# A fitted model's guesses for known or invented materials (not first-principles results)

Formula; Symmetry; Functional; Remark; Result
Cr6Mo2V; C2/m, monoclinic; ML-DFT-r2SCAN; -; predicted band gap 0.00 eV
amorphous Sb66S25Se9; -; ML-r²SCAN+rVV10; a learned potential made the glass; density 5.30 g/cm³